These calculated values have been blurred a little, so none is exact

Crystal  Symmetry  System  Theory  Remark  Result
fcc Cu  -  F_int  approximate r2SCAN  -  energy barrier for diffusion (excluding formation) (in all three dimensions) 0.8 eV
C  Fd-3m  Al replacing a C atom next to a Mg atom occupying a C site  approximate HSE06  -  transition level for +1/0 relative to the VBM 1.13 eV
α-quartz SiO2  -  Ga on Si's site next to interstitial K  approximate HSE06  -  ε(+1/0) referenced to the valence band edge 0.34 eV
4H-carborundum  -  complex of a Mg dopant on a Si site and a vanadium dopant on a Si site  approximate DFT-HSE06  -  trap level E$_{t}$ − E$_{v}$ (0/1-) 0.88 eV
hafnon, HfSiO4  -  1NN complex of one P atom in place of a host Si atom with one N atom in place of a host O atom  approximate HSE06  N_O–P_Si(+5) may not be converged  transition level above valence band (+5/+2) 0.85 eV
bixbyite In2O3  Ia-3  1NN complex of a single Si atom replacing In with N on the O sublattice  approximate HSE06  -  binding energy of the neutral pair 1.26 eV
baddeleyite (ZrO2)  -  complex of Sc replacing a Zr atom and an extra, interstitial H atom  approximate HSE06  -  binding energy in the neutral charge state 5.37 eV
monoclinic HfO2  -  O vacancy with the In-on-Hf substitution as its nearest neighbour  approximate HSE06  -  (+1/-1) level measured from the valence band maximum 3.68 eV
hexagonal La2O3  P-3m1  1NN complex of a single Sr atom replacing La with the O monovacancy  approximate HSE06  -  ε(-1/-3) − E_V 5.3 eV
quartz-type GeO2  -  N on O's site next to Si on Ge's site  approximate HSE06  -  +1/0 level relative to the VBM 1.68 eV
Hf0.5Zr0.5O2 in hafnia's polar orthorhombic form, with Hf and Zr in alternate (001) planes  -  Al on Zr's site next to W on Hf's site  approximate HSE06  -  binding energy (attraction positive) for Al_Zr(-1) + W_Hf(-1) → Al_Zr–W_Hf(-2) 0.32 eV
rutile TiO2  P42/mnm  Nb on the Ti sublattice next to a single Ga atom replacing Ti  approximate HSE06  sensitive to the host's soft mode  charge-conserving binding energy for Ga_Ti(0) + Nb_Ti(+1) → Ga_Ti–Nb_Ti(+1) 0.04 eV
monoclinic Ga2O3  -  nearest-neighbour pair of Zr occupying one Ga site and an interstitial H atom  approximate HSE06  -  binding energy (positive if they attract) (Fermi level at mid-gap) -0.09 eV
LaAlO3  -  Mo_i, q = +2, rhombohedral, unpaired electrons: 4  approximate r2SCAN  If the spin changes on the way, to 2 unpaired electrons, the barrier in r2SCAN could be as low as 0.89 eV; If the spin changes on the way, to 2 unpaired electrons, the barrier in HSE06 could be as low as 0.89 eV; If the spin changes on the way, to 0 unpaired electrons, the barrier in r2SCAN in the smaller cell could be as low as 1.03 eV; In r2SCAN, in the smaller cell, this record's own spin lies at only 1.24 eV at the highest saddle of the path with 0 unpaired electrons  migration enthalpy (in all three dimensions) 1.96 eV
bulk 2H-WS2  -  complex of a vacant sulfur site and a missing sulfur atom  approximate HSE06  -  binding energy (positive if they attract) (Fermi level at mid-gap) 0.74 eV
fluorite-type NiSi2  -  Ru_Ni + V_Ni complex  approximate r2SCAN  The final single points moved r2SCAN's barrier by +0.33 eV, so it depends on the k-points, or on which electronic state a run finds; In r2SCAN the search met a form with two or more host atoms on other elements' sites, 2.3 eV under the path's top; The r2SCAN search in 96 sites also met a path whose top is at only about 3.0 eV  migration barrier (in all three dimensions) 4.35 eV